ML estimates for possibly hypothetical materials (not calculations):

| Compound | Symmetry | Method | Predicted band gap [eV] |
|---|---|---|---|
| Zr₂MnN₃ | Immm | ML-r2SCAN | 0.00 |
| MoV₃Ta₃Se₁₄ | R3 | ML-r2SCAN | 0.00 |
| LuLiK₂Cl₆ | Fm-3m | ML-r2SCAN+rVV10 | 5.72 |
| InTaSc₄N₃ | R3m | ML-r2SCAN | 0.00 |